Within ML-r2SCAN+U, the (100) surface of ZrCdV2O8 in I-4m2 is found to have a surface formation energy of 0.58 J m-2.
Within ML-r2SCAN+rVV10, As2P2Se3S3 in P21/c (remark: without LO-TO splitting) is found to have a highest-frequency Γ mode without LO–TO splitting of 548 cm^-1.
Within ML-r2SCAN+rVV10, amorphous Si–Mg–Nb–O (21.3 at.% Si, 13.5 at.% Mg, 2.6 at.% Nb and 62.6 at.% O) (remark: a learned potential made the glass) is found to have an E_form of -2.96 eV/atom.
Within ML-r2SCAN0, Zn2TiO4 in P21212 is found to have an optical dielectric constant of 4.25.